Rough figures, taken from calculations and perturbed at random

{"formula": "α-aluminum(III) oxide", "case": "complex formed by interstitial O and Si at the Al position (Oᵢ–Si_{Al})", "xc": "approximate HSE", "(1-/1+) thermodynamic transition level below the conduction band edge [eV]": 4.45}
{"formula": "monoclinic zirconium(IV) oxide", "sg": "P2₁/c", "case": "complex formed by Ta at the Zr position and Sr at the Zr position (TaZr–SrZr)", "xc": "approximate HSE", "(2-/1-) thermodynamic transition level below the conduction band edge [eV]": 0.39}
{"formula": "α-quartz silicon(IV) oxide", "case": "complex formed by a Si vacancy and Hf at the Si position (VSi–HfSi)", "xc": "approximate HSE", "remark": "a lower state of Hf_Si–v_Si(+1) may be missing; Hf_Si–v_Si can rearrange into a lower defect", "(0/1+) thermodynamic transition level below the conduction band edge [eV]": 6.39}
{"formula": "monoclinic hafnium(IV) oxide", "sg": "P2₁/c", "case": "complex formed by W at the Hf position and Sr at the Hf position (WHf–SrHf)", "xc": "approximate HSE", "remark": "the host may rearrange around Sr_Hf–W_Hf(+2)", "(0/2+) thermodynamic transition level below the conduction band edge [eV]": 4.05}